A fitted model's guesses:

beryllium selenide (P-3m1, no. 164)
functional: ML-HSE06
estimated band gap: 3.63 eV

Sr$_{0.5}$Ba$_{0.5}$HfO$_3$–YScO$_3$ heterointerface, strained to SrTiO$_3$ (001)
functional: an ML model of a dielectric-dependent hybrid + SOC
remark: this method failed a lab check
ΔE$_v$ (Ba$_{0.5}$Sr$_{0.5}$HfO$_3$ relative to YScO$_3$): -0.45 eV

AlB8 (P-3m1)
functional: ML-r²SCAN
ω$_p$: 3.90 eV

non-crystalline 72.6SiO$_2$·22.3Al$_2$O$_3$·5.1P$_2$O$_5$
functional: ML-r²SCAN+rVV10
remark: a learned potential made the glass
energy of formation from the elements: -2.97 eV per atom

terbium chromium germanide (TbCr$_2$Ge) (Pnma, no. 62)
functional: ML-r²SCAN
modulus of rigidity: 54 GPa

non-crystalline Si$_{10}$Sb$_{29}$Te$_{61}$
functional: ML-r²SCAN+rVV10
remark: a learned potential made the glass
energy of formation from the elements: 0.02 eV per atom

amorphous Ta52Si33La15 oxide
functional: ML-HSE06
remark: a learned potential made the glass
estimated bandgap energy with band tails included: 5.01 eV

LiFeCr4Se4S4 (F-43m)
functional: ML-r²SCAN
modulus of rigidity: 33.7 GPa

amorphous Ge23Ga73Te4
functional: ML-r²SCAN with HSE06's shift
remark: a learned potential made the glass; this method failed a lab check
estimated Tauc gap: 0.70 eV

I4/mmm Mn$_3$Ga(001)/P4/mmm CoTe(001) interface, coincidence cell 2
functional: ML-r²SCAN+rVV10
remark: this method failed a lab check
ideal work of separation (W$_{sep}$): 1.79 J m-2

C2/m MgV$_2$O$_6$(001) grown on Pnma ScAlO$_3$(110)
functional: ML-r²SCAN+rVV10 with HSE06 band edges
ΔE$_v$ (MgV$_2$O$_6$ relative to ScAlO$_3$): -0.31 eV

amorphous Sb65Sc25La10 oxide
functional: ML-r²SCAN
remark: a learned potential made the glass
form. energy: -2.35 eV per atom